Properties predicted by machine learning for materials that may not exist (not calculations):

## Pt9RuMo6Zn2Zr9 (No. 193)
ML-r²SCAN results
bulk modulus: 202 GPa

## Cu4Ti4Ni5Ge5 (I-4)
ML-r²SCAN results
bulk modulus: 162 GPa

## Cu3AsPO8 (No. 10)
ML-r²SCAN results
bulk modulus: 99 GPa

## NbMn4Zr3Mg4 (No. 10)
ML-r²SCAN results
bulk modulus: 63 GPa

## Pa6BCl15 (Im-3m)
ML-r2SCAN+rVV10 results
bulk modulus: 33.8 GPa

## Al2GeO5 (No. 44)
ML-r²SCAN results
bulk modulus: 174 GPa

## Mg3CdO4 (I-42m)
ML-r2SCAN+rVV10 results
bulk modulus: 123 GPa

## CuSr6Sb2 (No. 189)
ML-r²SCAN results
bulk modulus: 27.5 GPa

## Zr7K2N2O6 (No. 8)
ML-r²SCAN results
bulk modulus: 141 GPa

## Ni2LuEr (No. 160)
ML-r²SCAN results
bulk modulus: 82 GPa

## SnCoSi2O7 (No. 5)
ML-r²SCAN results
bulk modulus: 169 GPa

## Rb7CuSn2Pb6 (Pna21)
ML-r2SCAN+rVV10 results
bulk modulus: 14.4 GPa